Task: estimate the ML-DFT-r2SCAN result for Cs3VO3Se (Cm).
Answer: static relative permittivity 7.5

Task: estimate the ML-DFT-r2SCAN result for a (011)-oriented surface of BaCu2P4 (Fddd).
Answer: E_surf 0.63 J/m2

Task: estimate the ML-r2SCAN+rVV10 result for a neutral As vacancy in Sr2As2S5 (P21/c) (As-rich).
Answer: defect formation energy 2.02 eV

Q: What does ML-DFT-HSE06 give for CuZnTa2O7 (P-1)?
A: The ε∞ is 4.42.